Neural-network predictions (not simulated directly)

## LaGeNbO6 (space group C2, No. 5)
ML-r2SCAN results
remark: without LO-TO splitting
top optical phonon: 775 cm-1

## NaFe(SO4)2 (space group C2/m)
ML-r2SCAN+U and HSE06 results
electronic permittivity: 2.8

## Hf5NiBi3 (space group P6_3/mcm, No. 193)
ML-PBEsol + spin-orbit coupling results
phonon-limited resistivity at 300 K: 81 μΩ cm

## GeTe3 (space group Cmcm, No. 63)
ML-r2SCAN+rVV10, from the Fermi surface results
mean plasma frequency: 6.1 eV

## HfSi2 (space group P6_222, No. 180), (10-13) surface
ML-r2SCAN results
work function: 4.2 eV

## Ba2Li3Tl3Hg4F24 (space group P21)
ML-r2SCAN results
shear modulus: 19 GPa

## ErAlO3 (space group Pnma, No. 62)
ML-r2SCAN results
mean electron mass: 1.4 m_e

## Ga2RuS2 (space group P21)
ML-r2SCAN+rVV10 results
shear modulus: 62 GPa

## Cs2AgNbSe4 (space group Fddd, No. 70), (1 0 2) surface
ML-r2SCAN+rVV10 results
surface energy: 0.2 J/m2

## Al (space group Fm-3m), dilute Ni solute
ML-r2SCAN results
heat of solution from its element: -0.9 eV

## β-NaFeO2-type LiGaO2(010) with a Cr(110) overlayer
ML-r2SCAN+rVV10 with HSE06 band edges results
electron barrier: 1.0 eV

## AlxGa1−xSb (x = 0.3125)/In0.6875Al0.3125As0.75Sb0.25 heterojunction, (110) orientation, at the in-plane lattice constant of InP
ML-HSE06 + spin-orbit coupling results
remark: this method failed a lab check
hole barrier from the first layer into the second: 0.5 eV

## SrOBr (space group P63mc)
ML-r2SCAN results
electronic permittivity by r2SCAN: 3.1

## amorphous Ni79Zr11Ti10 oxide
ML-r2SCAN+rVV10 results
remark: a learned potential made the glass
formation energy: -2.1 eV/atom

## hexagonal close-packed Os(0001)/cubic ZrO2(110) Schottky contact
ML-r2SCAN+rVV10 with HSE06 band edges results
remark: this method failed a lab check
electron barrier: 1.7 eV

## BaNi5Ga3 (space group P6_3/mmc, No. 194), (10-10) surface
ML-r2SCAN results
surface energy: 1.2 J/m2